| Formula | Functional | Gibbs free energy of grain boundary segregation [eV] |
|---|---|---|
| Ag alloyed with F (T = 900 K) | ML-r2SCAN | -0.58 |